Estimates, from a fitted model

# ML-estimated enthalpy of formation ΔH_f [eV atom⁻¹]; ML-estimated Debye temperature Θ_D [kelvin]; ML-estimated T_m [K]
BrH4Al(SO4)2: -1.57 360 610
Re3P7: -0.47 560 1900
Hg2TeO4 (P2/c): -0.82 150 820
W(IO)2: -1.25 170 880
Ti2Ag: -0.03 320 1400
LaYNi0.4Cu1.6P2O2: -2.01 350 1700
W0.53Pt2.47: -0.20 270 1900
RbCa2GeBr4Cl3: -1.96 160 740